# Learned estimates of DFT results for real and hypothetical materials (not simulated directly)

hexagonal Al₅C₃N(0001) with a cubic Mg₂Sn(110) overlayer | ML-r²SCAN+rVV10 with HSE06 band edges | VBM of Mg₂Sn relative to Al₅C₃N: 1.7 eV
F-43m LuNiSb(110) on Fm-3m CsH(110), fit 2 | ML-r²SCAN+rVV10 with HSE06 band edges | VBM of LuNiSb relative to CsH: 3.1 eV
tetragonal CuInSe₂(110) with an orthorhombic BaAu₂P₄(001) overlayer | ML-r²SCAN+rVV10 with HSE06 band edges | VBM of BaAu₂P₄ relative to CuInSe₂: 0.2 eV
trigonal SiO₂(01-11) with a trigonal Nd₂O₂Se(01-11) overlayer | ML-r²SCAN+rVV10 with HSE06 band edges (remark: 4f levels left out) | VBM of Nd₂O₂Se relative to SiO₂: 3.2 eV